formula  symmetry  theory  formation enthalpy [eV atom⁻¹]
RuPd2Ga3  P4/mmm  ML-DFT-r2SCAN  -0.54
Rh2CuO4  I41/amd  ML-DFT-HSE06  -0.83
Pt2Se3  R-3c  ML-DFT-r2SCAN  -0.30
AlFe5Si4  C2/m  ML-DFT-r2SCAN  -0.26
CdNaKTe2  Cmc21  ML-r2SCAN+rVV10  -0.98
TcAgO4  C2/m  ML-DFT-r2SCAN  -1.18
Zr3GeO8  I-42m  ML-r2SCANh  -3.30
Ba2CaSiO5  I4/mcm  ML-DFT-HSE06  -2.97